Surrogate-model predictions

## β-Si3N4, Hf on Si's site next to I on N's site
ML-predicted HSE06 results
remark: shallow levels aren't counted
depth of the 0/-1 level below the CBM: 1.08 eV